ML-r²SCAN predicts that a (211)-oriented surface of Br2Ca [Pbca, #61] has an IP of 7.1 eV.
ML-r²SCAN predicts that a (0001)-oriented surface of Dy2I2Si [P-3m1, #164] (remark: 4f levels left out) has an IP of 4.7 eV.
ML-r2SCAN+rVV10 predicts that the (10-11) surface of Cs2Zn3Te2S2 [R-3] has an IP of 4.6 eV.
ML-r2SCAN+rVV10 predicts that a (210)-oriented surface of BaLa2N2O3Si [P4/mbm, #127] has an IP of 3.4 eV.
ML-r²SCAN gives a (103)-oriented surface of BaCaGe [Pnma, #62] an IP of 2.5 eV.
ML-r²SCAN predicts that a (10-1)-oriented surface of H8N4Th5 [C2/c, #15] has an IP of 4.2 eV.
ML-r²SCAN gives a (100)-oriented surface of Ag2BaO4Sn [I-42m, #121] an IP of 5.3 eV.
ML-r²SCAN predicts that a (311)-oriented surface of O6PtSi2 [Pbcn, #60] has an IP of 7.1 eV.
ML-r2SCAN+rVV10 predicts that a (100)-oriented surface of GeS2 [P21/c, #14] has an IP of 6.7 eV.
ML-r2SCAN+rVV10 predicts that the (001) surface of MgHg3AsI4Br [Pmma] has an IP of 6.1 eV.
ML-r²SCAN predicts that the (01-13) surface of Cd8Y2O11 [P-3m1] has an IP of 5.2 eV.
ML-r²SCAN predicts that a (001)-oriented surface of Ag2O8V3 [Pmmn, #59] has an IP of 5.4 eV.